Output of a DFT surrogate for known or invented materials

Cu$_3$Zn$_3$Se$_2$O$_{12}$ in I2$_1$3 / ML-DFT-r2SCAN / distance to the next valence band of its spin: 0.00 eV
CsNb$_3$O$_6$(SO$_3$)$_2$ in P$\bar{3}$m1, gallium-for-niobium substitution, defect formation energy minimized over growth conditions / ML-r2SCAN with HSE06 band edges (remark: further charges may be stable) / formation energy with Fermi level at valence band top (charge +1): 1.3 eV
TmGaO$_3$ in Pcca, (012) facet, from the bulk band edges / ML-DFT-HSE06 (remark: 4f levels left out) / electron affinity: 2.6 eV
LiF(100) (Fm$\bar{3}$m)/Ca$_2$ZnN$_2$(001) (I4/mmm) / ML-r2SCAN+rVV10 / interface dipole: 0.5 eV